formula, symmetry, method, result
monoclinic TlFe(SeO4)(OH), "P21/m, monoclinic", ML-DFT-r2SCAN, hole mass 16.0 m_e
tetragonal Cd2TeO, "I4cm, tetragonal", ML-r2SCAN+rVV10, hole mass 0.62 m_e
orthorhombic DyGaO3 (dysprosium orthogallate), "Fddd, orthorhombic", ML-DFT-r2SCAN, hole mass 2.63 m_e
cubic Y4C3, "I-43d, cubic", ML-DFT-r2SCAN, hole mass 0.289 m_e
orthorhombic CdSb2, "Pna21, orthorhombic", ML-DFT-r2SCAN, hole mass 0.48 m_e
rhombohedral Cs2LiAu3F12, "R-3, rhombohedral", ML-DFT-r2SCAN, hole mass 11.5 m_e
Ba3Se2S, P-3m1, ML-r2SCAN+rVV10, hole mass 0.96 m_e
monoclinic TlUCl4, "C2/c, monoclinic", ML-r2SCAN+rVV10, hole mass 10.8 m_e
cubic Na6VBr8, "Fm-3m, cubic", ML-r2SCAN+U+rVV10, hole mass 14.3 m_e
triclinic C6H10Cu4Cl4N8S2, "P-1, triclinic", ML-r2SCAN+rVV10, hole mass 14.7 m_e
orthorhombic CsNbWO5F2, "Pmm2, orthorhombic", ML-r2SCAN+rVV10, hole mass 2.31 m_e
trigonal RbAgZrI6, "P-31c, trigonal", ML-r2SCAN+rVV10, hole mass 4.4 m_e
NiBeTe2, P63/m, ML-DFT-r2SCAN, hole mass 0.86 m_e
orthorhombic Cs2ThTe3, "Cmcm, orthorhombic", ML-r2SCAN+rVV10, hole mass 1.07 m_e
triclinic SbB7O12, "P1, triclinic", ML-DFT-r2SCAN, hole mass 4.1 m_e
orthorhombic HfMn2Fe3Br18, "Pma2, orthorhombic", ML-r2SCAN+U+rVV10, hole mass 6.1 m_e
TlTbSe2, R-3m, ML-r2SCAN+rVV10, hole mass 0.276 m_e
triclinic Na6Li3Ta2SbO12, "P-1, triclinic", ML-DFT-r2SCAN, hole mass 9.3 m_e
orthorhombic K2HfO3, "Cmce, orthorhombic", "ML-HSE06 with spin-orbit coupling where it matters, averaged at 300 K, over all directions", mean hole mass in HSE06 4.5 mₑ
monoclinic C2H11N2O4P, "P21/c, monoclinic", ML-r2SCAN+rVV10, hole mass 13.4 m_e
AuSO4, P-1, ML-r2SCAN+rVV10, hole mass 3.3 m_e
K2RbBi3Se6, R-3m, ML-r2SCAN+rVV10, hole mass 1.41 m_e
monoclinic Rb2AgBP2, "C2/m, monoclinic", ML-r2SCAN+rVV10, hole mass 0.81 m_e
rhombohedral Pa2Te3SeO13, "R-3m, rhombohedral", "ML-r2SCAN, averaged at 300 K, over all directions", mean hole mass 2.37 mₑ
monoclinic C10H12F4I2N2O2, "P21/c, monoclinic", ML-r2SCAN+rVV10, hole mass 5.5 m_e
tetragonal PbMoO4 (lead molybdenum oxide), "I41/a, tetragonal", ML-r2SCAN+U, hole mass 1.51 m_e
monoclinic C6H6BrClO2, "P21/c, monoclinic", ML-r2SCAN+rVV10, hole mass 5.9 m_e
Pu2Al3Tc2F23, Pn-3m, ML-r2SCAN+U, hole mass 25.5 m_e
Zn5In4As4Te5, Cmc21, ML-r2SCAN+rVV10, hole mass 0.46 m_e
cubic CoSc2O4, "Fd-3m, cubic", ML-r2SCAN+U, hole mass 3.7 m_e
Sn2SiF8, C2/m, ML-r2SCAN+rVV10, hole mass 2.59 m_e
triclinic W7Sb(P2O7)8, "P-1, triclinic", ML-DFT-r2SCAN, hole mass 19.7 m_e